Machine-learning estimates, not calculations

Q: What does surrogate r2SCAN+rVV10 give for Fm$\bar{3}$m NaCl(100) on a Pnma SrSnO$_3$(010) substrate?
A: The work of separation is 1.17 J/m².

Q: What does surrogate r2SCAN+rVV10 give for F$\bar{4}$3m AlAs(111)A on a P$\bar{3}$m1 SrMg$_2$As$_2$(0001) substrate?
A: The work of separation is 0.99 J/m².

Q: What does surrogate r2SCAN+rVV10 give for Fm$\bar{3}$m Co$_2$FeAl(111) on a R$\bar{3}$m Pt$_2$Te$_3$(0001) substrate?
A: The work of separation is 2.35 J/m².

Q: What does surrogate r2SCAN+rVV10 give for Ga(010) on ZrO2(100) (polar orthorhombic hafnia structure) (remark: this method failed a lab check: a work of adhesion's change between two substrates)?
A: The work of separation is 0.9 J/m².

Task: estimate the surrogate r2SCAN+rVV10 result for Im$\bar{3}$m Ta(110) on an I4$_1$/a BaMoO$_4$(001) substrate (remark: this method failed a lab check: work of separation).
Answer: work of separation 2 J/m²

Task: estimate the surrogate r2SCAN+rVV10 result for Immm Nb$_3$B$_4$(001) on a Pna2$_1$ ZnSiN$_2$(010) substrate (remark: this method failed a lab check: work of separation).
Answer: work of separation 2.87 J/m²

Task: estimate the surrogate r2SCAN+rVV10 result for P21/m NbSe3(001) on P63/mmc V2AlC(0001).
Answer: work of separation 3.37 J/m²

Task: estimate the surrogate r2SCAN+rVV10 result for P6$_3$/mmc Re(0001) on a P6$_3$mc InN(0001)B substrate (remark: this method failed a lab check: work of separation).
Answer: work of separation 3.53 J/m²

Task: estimate the surrogate r2SCAN+rVV10 result for I4$_1$/amd Sn(110) on a Pm$\bar{3}$m ScPd$_3$(100) substrate.
Answer: work of separation 2.92 J/m²

Task: estimate the surrogate r2SCAN+rVV10 result for P4$_2$/mnm MoO$_2$(101) on a P6$_3$/mmc Zr(10$\bar{1}$0) substrate.
Answer: work of separation 4.35 J/m²

Q: What does surrogate r2SCAN+rVV10 give for Fm-3m LiI(110) on P-3m1 CaMg2Bi2(0001)?
A: The work of separation is 0.38 J/m².

Q: What does surrogate r2SCAN+rVV10 give for Pm$\bar{3}$m YbIn(100) on a P6$_3$/mmc ZrNi$_3$(0001) substrate?
A: The work of separation is 3 J/m².

Q: What does surrogate r2SCAN+rVV10 give for I4/mmm Pt$_2$Si(112) on a Cmcm HfSi$_2$(021) substrate?
A: The work of separation is 2.82 J/m².

Task: estimate the surrogate r2SCAN+rVV10 result for Pm$\bar{3}$m LaZn(110) on a Pm$\bar{3}$m LaAlO$_3$(110) substrate (remark: this method failed a lab check: work of separation).
Answer: work of separation 2.19 J/m²

Q: What does surrogate r2SCAN+rVV10 give for TiAl(101) deposited on MgF$_2$(110) (rutile type) (remark: this method failed a lab check: a work of adhesion's change between two substrates)?
A: The work of separation is 0.68 J/m².

Task: estimate the surrogate r2SCAN+rVV10 result for Pm$\bar{3}$m Ba$_3$SnO(111) on a P6$_3$/mmc AuSn(0001) substrate.
Answer: work of separation 2.16 J/m²

Q: What does surrogate r2SCAN+rVV10 give for Fm$\bar{3}$m Au(111) on an I4/mmm In(110) substrate?
A: The work of separation is 1.83 J/m².

Q: What does surrogate r2SCAN+rVV10 give for C2 Ni$_5$Ge$_3$(110) on a Cmcm Zr$_3$AlN(021) substrate?
A: The work of separation is 3.86 J/m².

Q: What does surrogate r2SCAN+rVV10 give for Pnma Nb2C(201) on C2/m NbSb2(10-1)?
A: The work of separation is 2.31 J/m².

Task: estimate the surrogate r2SCAN+rVV10 result for P2$_1$3 PdGa(111) on a P6$_3$/mmc Nd(0001) substrate.
Answer: work of separation 2.94 J/m²

Task: estimate the surrogate r2SCAN+rVV10 result for Im$\bar{3}$m Cr(111) on an I4/m Ti$_5$Te$_4$(110) substrate.
Answer: work of separation 1.85 J/m²

Q: What does surrogate r2SCAN+rVV10 give for R-3m RbHoSe2(10-11) on R-3m Sr2NI(10-11)?
A: The work of separation is 0.75 J/m².

Task: estimate the surrogate r2SCAN+rVV10 result for Al(111) deposited on Sn-terminated SrSnO$_3$(010) (orthorhombic perovskite type) (remark: this method failed a lab check: a work of adhesion's change between two substrates).
Answer: work of separation 2.05 J/m²

Q: What does surrogate r2SCAN+rVV10 give for P6$_3$/mmc Ti$_2$AlN(0001) on a Pnnm Pd$_2$B(110) substrate?
A: The work of separation is 4.07 J/m².

Task: estimate the surrogate r2SCAN+rVV10 result for P4/mmm FePt(100) on a Fm$\bar{3}$m Co$_2$MnGa(110) substrate.
Answer: work of separation 4.42 J/m²

Task: estimate the surrogate r2SCAN+rVV10 result for Sr(111) on SnO2(110) (rutile structure) (remark: this method failed a lab check: a work of adhesion's change between two substrates).
Answer: work of separation 2.54 J/m²

Task: estimate the surrogate r2SCAN+rVV10 result for Pm$\bar{3}$m NbIr$_3$(111) on a R$\bar{3}$ CaSnO$_3$(0001) substrate (remark: this method failed a lab check: work of separation).
Answer: work of separation 1.03 J/m²

Task: estimate the surrogate r2SCAN+rVV10 result for Pa$\bar{3}$ PtAs$_2$(110) on a F$\bar{4}$3m AlSb(110) substrate.
Answer: work of separation 1.44 J/m²

Q: What does surrogate r2SCAN+rVV10 give for I$\bar{4}$2d ZnSiAs$_2$(110) on a Pnma Sb$_2$S$_3$(100) substrate?
A: The work of separation is 0.36 J/m².

Q: What does surrogate r2SCAN+rVV10 give for Fm-3m Co(110) on Pbam Pb3O4(110) (remark: this method failed a lab check: work of separation)?
A: The work of separation is 2.04 J/m².

Q: What does surrogate r2SCAN+rVV10 give for Fd$\bar{3}$m TiW(111) [bcc (111)] on a P6$_3$mc AlN(0001)A substrate (remark: this method failed a lab check: work of separation)?
A: The work of separation is 4.61 J/m².

Task: estimate the surrogate r2SCAN+rVV10 result for P6$_3$mc BeO(11$\bar{2}$0) on a P$\bar{3}$m1 CaMg$_2$Sb$_2$(10$\bar{1}$1) substrate.
Answer: work of separation 0.38 J/m²